Estimated by a model fitted to DFT

With ML-estimated HSE06, we obtain for Sr on Hf's site next to Sr on Zr's site in HfZrO4 in Pc (an ordered alloy) a binding energy (positive if they attract) (between neutral defects) of 0.89 eV. With estimated HSE06, we obtain for the Li$_{\mathrm{Al}}$–Ge$_{\mathrm{Al}}$ pair in α-Al$_2$O$_3$ in R$\bar{3}$c, rhombohedral a binding energy (positive if they attract) (Ge_Al(-1) + Li_Al(-2) → Ge_Al–Li_Al(-3)) of -0.65 eV. Calculations on the Sc$_{\mathrm{Si}}$–O$_{\mathrm{Si}}$ pair in 4H-SiC with ML-predicted HSE06 yield a binding energy (positive if they attract) (O_Si(-1) + Sc_Si(-1) → O_Si–Sc_Si(-2)) of 0.8 eV. With estimated HSE06, we obtain for the Cr$_{\mathrm{i}}$–Sb$_{\mathrm{Zr}}$ pair in monoclinic ZrO$_2$ in P2$_1$/c, monoclinic (remark: shallow levels aren't counted) a transition level above valence band (0/-1) of 4.19 eV. Calculations on the Li$_{\mathrm{i}}$–C$_{\mathrm{O}}$ pair in α-quartz SiO$_2$ in P3$_2$21, trigonal with ML-HSE06 yield a binding energy (positive if they attract) (C_O(0) + Li_i(+1) → C_O–Li_i(+1)) of -0.04 eV. With estimated HSE06, we obtain for the W$_{\mathrm{Hf}}$–Ti$_{\mathrm{Hf}}$ pair in monoclinic HfO$_2$ in P2$_1$/c, monoclinic a binding energy (positive if they attract) (Fermi level at mid-gap) of 0.16 eV. With ML-estimated HSE06, we obtain for the W$_{\mathrm{Ga}}$–Ti$_{\mathrm{Ga}}$ pair in cubic GaAs a binding energy (positive if they attract) (between neutral defects) of 0.28 eV. With ML-estimated HSE06, we obtain for the C$_{\mathrm{i}}$–O$_{\mathrm{C}}$ pair in cubic diamond (C) a binding energy (positive if they attract) (O_C(+1) + C_i(+1) → O_C–C_i(+2)) of 3.81 eV.